Within ML-DFT-r2SCAN, a-Hf0.84Si0.16O0.8N0.8 (remark: a learned potential made the glass) is found to have a static relative permittivity of 21.7.

Within an ML model of a dielectric-dependent hybrid + SOC, the PbTiO3–YScO3 heterointerface on a (001) LaGaO3 substrate (remark: this method failed a lab check) is found to have a valence band lineup (PbTiO3 measured from YScO3) of 1.16 eV.

Within ML-DFT-r2SCAN, neutral Vac(Pd) in orthorhombic TaPd3 [Pmmn] (Pd-rich limit) is found to have an energy of formation of 1.93 eV.

Within ML-DFT-r2SCAN, orthorhombic Ta4PdP [Pmc21] is found to have an elastic shear modulus of 97 GPa.

tetragonal TaAlCo2SiO8 [P4mm] was studied in ML-DFT-r2SCAN, where its estimated energy gap equals 1.13 eV.

the Y0.5Bi0.5ScO3–Ca0.5Pb0.5HfO3 heterointerface on a (001) PbHfO3 substrate was studied in an ML model of a dielectric-dependent hybrid + SOC (remark: this method failed a lab check), where its valence band lineup (Y0.5Bi0.5ScO3 measured from Ca0.5Pb0.5HfO3) equals -0.17 eV.

Within ML-r2SCAN+rVV10 with HSE06 band edges, N(S) in tetragonal RbLiMgS2 [I-4m2] (remark: further charges may be stable) is found to have an ε(0/-1) − Ev of 2.00 eV.

Within ML-r2SCAN with HSE06's shift, amorphous Si90Li5Pb5 oxide (remark: a learned potential made the glass; this method failed a lab check) is found to have an estimated Tauc band gap of 6.00 eV.

The (001) surface of Mg2FeGaO5 [Pnma] (from the bulk band edges) was studied in ML-r2SCAN+U, where its ionization energy equals 6.20 eV.

Neutral Vac(O) in tetragonal LaZnSbO [P4/nmm] (O-rich limit) was studied in ML-DFT-r2SCAN, where its energy of formation equals 6.09 eV.

Within ML-r2SCAN+rVV10, monoclinic LaY3Zn4Sb4Te4(110) surface [Cm] is found to have an electron work function of 4.32 eV.

Zn2InO2(BO3) [P21/c] was studied in ML-r2SCAN and HSE06, where its electronic dielectric constant equals 3.48.